Machine-learning estimates, not calculations

formula  method  remark  work of separation W_sep [J m-2]
Y₂C(0001) [R3̄m]/TiB₂(101̄1) [P6/mmm] junction  ML-r²SCAN+rVV10  -  2.84
Mo₅Ge₃(100) [I4/mcm]/Au(111) [Fm3̄m] junction  ML-r²SCAN+rVV10  -  2.33
P63/mmc Zr3Al3C5(0001) on Pm-3m FeNi3(111)  ML-r²SCAN+rVV10  -  3.53
YB₆(110) [Pm3̄m]/Na(110) [Im3̄m] junction  ML-r²SCAN+rVV10  -  1.6
Cu(100) [Fm3̄m]/HoHg(100) [Pm3̄m] junction  ML-r²SCAN+rVV10  -  2.97
Mo(110) [Im3̄m]/Sr₂B₂O₅(101) [P2₁/c] junction  ML-r²SCAN+rVV10  this method failed a lab check: work of separation  0.43
ZnO(101̄0) [P6₃mc]/SrCaSn(100) [Pnma] junction  ML-r²SCAN+rVV10  -  1.7
Fd-3m LaPt2(111) on C2/c Nb2O5(100)  ML-r²SCAN+rVV10  this method failed a lab check: work of separation  2.09
TiGa₃(001) [I4/mmm]/Ti₂GaN(0001) [P6₃/mmc] junction  ML-r²SCAN+rVV10  -  4.46
Nb₃Sn(100) [Pm3̄n]/Y₂C(101̄4) [R3̄m] junction  ML-r²SCAN+rVV10  -  2.62
Ti₂N(110) [P4₂/mnm]/PdGe(011) [Pnma] junction  ML-r²SCAN+rVV10  -  3.62
Na₂O(110) [Fm3̄m]/LiC(011) [Immm] junction  ML-r²SCAN+rVV10  -  0.8
MgSe(100) [Fm3̄m]/ZnAs₂(100) [P2₁/c] junction  ML-r²SCAN+rVV10  -  0.42
AuSn(101̄1) [P6₃/mmc]/TaN(101̄0) [P6̄m2] junction  ML-r²SCAN+rVV10  -  0.97
Y₂BiO₂(001) [I4/mmm]/CaHI(001) [P4/nmm] junction  ML-r²SCAN+rVV10  this method failed a lab check: work of separation  0.73
BaMoO₃(110) [Pm3̄m]/TiAl(110) [P4/mmm] junction  ML-r²SCAN+rVV10  -  2.3
TiC(100) [Fm3̄m]/NiF₂(100) [P4₂/mnm] junction  ML-r²SCAN+rVV10  this method failed a lab check: work of separation  1.52
InF₃(011̄2) [R3̄c]/ZrSiO₄(100) [I4₁/amd] junction  ML-r²SCAN+rVV10  -  1.55
SiO₂(001) [I4̄2d]/CaZn₂As₂(0001) [P3̄m1] junction  ML-r²SCAN+rVV10  -  1.11
P4/mbm V3B2(100) on Fm-3m ScSb(100)  ML-r²SCAN+rVV10  -  2.94
Fm-3m VN(100) on Amm2 KNbO3(100)  ML-r²SCAN+rVV10  this method failed a lab check: work of separation  0.5
Pm(0001) [P6₃/mmc]/VNi₃(112) [I4/mmm] junction  ML-r²SCAN+rVV10  -  3.52
P63/mmc CuS(0001) on P3121 IrGe4(0001)  ML-r²SCAN+rVV10  -  1.38
Ta(110) on quartz-structured GeO₂(0001)  ML-r²SCAN+rVV10  this method failed a lab check: a work of adhesion's change between two substrates  2.11